Crystal	Space group	Method	Result
YAg2Al	Fm-3m	ML-r2SCAN, quasi-harmonic to first order	direction-averaged linear expansion coefficient α_L(300 K) computed with the r2SCAN functional 18.1 ppm/K
La3 N1 O1	No. 221	ML-r2SCAN, quasi-harmonic to first order	direction-averaged linear expansion coefficient α_L(300 K) computed with the r2SCAN functional 9.2 ppm/K
Ga1 Tc3 Y2	No. 194	ML-r2SCAN, quasi-harmonic to first order	direction-averaged linear expansion coefficient α_L(300 K) computed with the r2SCAN functional 8.5 ppm/K
Se1 Ti2	No. 194	ML-r2SCAN, quasi-harmonic to first order	direction-averaged linear expansion coefficient α_L(300 K) computed with the r2SCAN functional 9.0 ppm/K
Al1 O5 Sc1 Si1	No. 2	ML-r2SCAN, quasi-harmonic to first order	direction-averaged linear expansion coefficient α_L(300 K) computed with the r2SCAN functional 5.9 ppm/K
AuAsO4	P3121	ML-r²SCAN	mean linear CTE at 300 K 10.9 ppm/K
Sc1 Si1 Y1	No. 139	ML-r2SCAN, quasi-harmonic to first order	direction-averaged linear expansion coefficient α_L(300 K) computed with the r2SCAN functional 9.8 ppm/K
Zn3HgSe4	R3m	ML-r2SCAN+rVV10	mean linear CTE at 300 K 6.3 ppm/K
La1 Nb7 O19	No. 188	ML-r²SCAN	mean linear CTE at 300 K 6.0 ppm/K
Mo6 Ni3 Te16 W3	No. 146	ML-r2SCAN, quasi-harmonic to first order	direction-averaged linear expansion coefficient α_L(300 K) computed with the r2SCAN functional 9.4 ppm/K
CaFe2O4	Fd-3m	ML-r2SCAN, quasi-harmonic to first order	direction-averaged linear expansion coefficient α_L(300 K) computed with the r2SCAN functional 7.7 ppm/K
C1 Pd1 V1	No. 156	ML-r2SCAN, quasi-harmonic to first order	direction-averaged linear expansion coefficient α_L(300 K) computed with the r2SCAN functional 8.5 ppm/K